# Output of a DFT surrogate for real and hypothetical materials

Calculations on PdGe on AlGaAs2(110) with ML-r2SCAN yield an interface energy per unit area of 0.8 J/m^2.

With ML-r2SCAN, we obtain for β-Ga2O3(100) contacted by ZrPd3 an interface energy per unit area of -0.2 J/m^2.

Calculations on NiSi2 on GaSb(110) with ML-r2SCAN yield an interface energy per unit area of 0.9 J/m^2.

Calculations on AlGaSb2(110) contacted by PtTe2 with ML-r2SCAN yield an interface energy per unit area of 0.4 J/m^2.

With ML-r2SCAN, we obtain for GaAs(100) contacted by TiB2 an interface energy per unit area of 2.2 J/m^2.

Calculations on YRh2 on GaAs(001) with ML-r2SCAN yield an interface energy per unit area of 0.1 J/m^2.

With ML-r2SCAN, we obtain for AlGaAs2(001) contacted by YGe an interface energy per unit area of -0.4 J/m^2.

With ML-r2SCAN, we obtain for diamond(100) contacted by HfGe an interface energy per unit area of 3.3 J/m^2.

With ML-r2SCAN, we obtain for FeCo2Ga on Si(110), with segregated Au an interface energy per unit area of 1.4 J/m^2.

With ML-r2SCAN, we obtain for AlN(10-10) contacted by TiCu2Al an interface energy per unit area of 2.0 J/m^2.

With ML-r2SCAN, we obtain for Si(111) contacted by Lu5Si3, with Ca segregation an interface energy per unit area of 0.5 J/m^2.

Calculations on Cd2SeTe(001) contacted by YGa2 with ML-r2SCAN yield an interface energy per unit area of -0.3 J/m^2.

With ML-r2SCAN, we obtain for Ge(110) contacted by TaCr2 an interface energy per unit area of 1.0 J/m^2.

Calculations on CdS(0001) contacted by Cd with ML-r2SCAN yield an interface energy per unit area of 0.3 J/m^2.

With ML-r2SCAN, we obtain for VSn2 on Ge(001) an interface energy per unit area of 0.8 J/m^2.

With ML-r2SCAN, we obtain for Si(110) contacted by ZrB2 an interface energy per unit area of 1.7 J/m^2.

With ML-r2SCAN, we obtain for GaN(000-1) contacted by Pt2Sn3 an interface energy per unit area of 1.5 J/m^2.

With ML-r2SCAN, we obtain for CdTe(001) contacted by YNi3 an interface energy per unit area of -0.1 J/m^2.

Calculations on Ru2Si on ZnO(0001) with ML-r2SCAN yield an interface energy per unit area of 1.2 J/m^2.

Calculations on AlGaN2(10-10) contacted by Tb with ML-r2SCAN yield an interface energy per unit area of -2.1 J/m^2.

Calculations on Ta2AlC on Si(111), with segregated Ca with ML-r2SCAN yield an interface energy per unit area of 0.4 J/m^2.

Calculations on c-BN(110) contacted by YPt2 with ML-r2SCAN yield an interface energy per unit area of 3.3 J/m^2.

With ML-r2SCAN, we obtain for Si(111) contacted by CrSi an interface energy per unit area of 1.4 J/m^2.

Calculations on AlGaN2(10-10) contacted by ScRh3 with ML-r2SCAN yield an interface energy per unit area of 0.9 J/m^2.

With ML-r2SCAN, we obtain for O-terminated diamond(100) contacted by TiSb an interface energy per unit area of -4.4 J/m^2.

Calculations on Si(111) contacted by NbGa3, with Ga segregation with ML-r2SCAN yield an interface energy per unit area of 1.0 J/m^2.

With ML-r2SCAN, we obtain for CaSi on GaAs(001) an interface energy per unit area of -0.5 J/m^2.

With ML-r2SCAN, we obtain for AlN(000-1) contacted by MnSi an interface energy per unit area of 3.0 J/m^2.

With ML-r2SCAN, we obtain for H-terminated diamond(110) contacted by CoSi2 an interface energy per unit area of 1.1 J/m^2.

Calculations on ZnS(110) contacted by Pd2Si with ML-r2SCAN yield an interface energy per unit area of 1.4 J/m^2.

Calculations on GaN(0001) contacted by RhSb with ML-r2SCAN yield an interface energy per unit area of 1.7 J/m^2.

With ML-r2SCAN, we obtain for PtSn on Si(111) an interface energy per unit area of 0.3 J/m^2.